Surrogate-model predictions

BaTe2(112) (I4/mcm) covered by CaAg(001) (Cmcm) was studied in estimated r2SCAN+rVV10 (remark: this method failed a lab check: work of separation), where its work of separation (WoS) equals 1.52 J/m². Within estimated r2SCAN+rVV10, Cmcm SrSn(111) on P213 RhSi(110) is found to have a work of separation (WoS) of 1.64 J/m². Within estimated r2SCAN+rVV10, Pna21 CdP2(100) on Fm-3m ZrO2(110) is found to have a work of separation (WoS) of 0.95 J/m². LaPt2(110) (Fd-3m) covered by MnPd(101) (P4/mmm) was studied in estimated r2SCAN+rVV10, where its work of separation (WoS) equals 3.22 J/m². ZrSiS(001) (P4/nmm) covered by Ag3Sn(001) (Pmmn) was studied in estimated r2SCAN+rVV10, where its work of separation (WoS) equals 0.64 J/m². Within estimated r2SCAN+rVV10, Pnma Nb2C(201) on Pnma CoB(001) is found to have a work of separation (WoS) of 4.78 J/m². Fd-3m YNi2(110) on P63/mmc Ti2GaN(0001) was studied in estimated r2SCAN+rVV10, where its work of separation (WoS) equals 4.35 J/m². Within estimated r2SCAN+rVV10, PtGe2(110) (Pnnm) covered by NdGa2(0001) (P6/mmm) is found to have a work of separation (WoS) of 2.59 J/m². ScPd3(111) (Pm-3m) covered by Ti6O(0001) (P-31c) was studied in estimated r2SCAN+rVV10, where its work of separation (WoS) equals 4.55 J/m². ThN(111) (Fm-3m) covered by LaZn5(10-10) (P6/mmm) was studied in estimated r2SCAN+rVV10, where its work of separation (WoS) equals 2.52 J/m². Within estimated r2SCAN+rVV10, PdHg(110) (P4/mmm) covered by HoRh(111) (Pm-3m) is found to have a work of separation (WoS) of 2.62 J/m². Within estimated r2SCAN+rVV10, AgCuS(001) (Cmcm) covered by MgAl2Se4(0001) (R-3m) is found to have a work of separation (WoS) of 0.29 J/m². Fm-3m HoS(100) on Fm-3m NaCl(110) was studied in estimated r2SCAN+rVV10 (remark: this method failed a lab check: work of separation), where its work of separation (WoS) equals 0.57 J/m². Within estimated r2SCAN+rVV10, CsICl2(01-12) (R-3m) covered by Hf2Ge(211) (I4/mcm) (remark: this method failed a lab check: work of separation) is found to have a work of separation (WoS) of 2.13 J/m². Within estimated r2SCAN+rVV10, Fd-3m YRh2(110) on Pnma TiSi(001) is found to have a work of separation (WoS) of 3.71 J/m². Within estimated r2SCAN+rVV10, YSi2(001) (I4_1/amd) covered by Ru(0001) (P6_3/mmc) is found to have a work of separation (WoS) of 4.2 J/m². Within estimated r2SCAN+rVV10, P42/mnm MoO2(101) on Im-3m Nb(110) is found to have a work of separation (WoS) of 3.83 J/m². V2AlC(0001) (P6_3/mmc) covered by YZn(100) (Pm-3m) was studied in estimated r2SCAN+rVV10, where its work of separation (WoS) equals 3.76 J/m². V3Ge(111) (Pm-3n) covered by Nb4O5(201) (P4_2/nmc) was studied in estimated r2SCAN+rVV10, where its work of separation (WoS) equals 3.08 J/m². Nb2C(100) (Pnma) covered by Mo3Al2C(100) (P4_132) was studied in estimated r2SCAN+rVV10, where its work of separation (WoS) equals 4.78 J/m². ZrRh3(110) (Pm-3m) covered by Y3Ge4(001) (Cmcm) was studied in estimated r2SCAN+rVV10, where its work of separation (WoS) equals 4.21 J/m². LiCl(100) (Fm-3m) covered by HfS2(0001) (P-3m1) was studied in estimated r2SCAN+rVV10, where its work of separation (WoS) equals 0.23 J/m². TaON(100) (P2_1/c) covered by Ti(0001) (P6_3/mmc) was studied in estimated r2SCAN+rVV10 (remark: this method failed a lab check: work of separation), where its work of separation (WoS) equals 3.9 J/m². Ag2SO4(001) (Fddd) covered by BaNb4O6(001) (P4/mmm) was studied in estimated r2SCAN+rVV10 (remark: this method failed a lab check: work of separation), where its work of separation (WoS) equals 1.17 J/m².